Ta4NbW5 (P4/mmm) | ML-r2SCAN | shear modulus of elasticity: 74 GPa
Sr2Ir2Au (Immm) | ML-r2SCAN | shear modulus of elasticity: 38.2 GPa
BaHg3Se4 (P-43m) | ML-r2SCAN | shear modulus of elasticity: 9.6 GPa
CsHf3N4 (R-3m) | ML-r2SCAN | shear modulus of elasticity: 92 GPa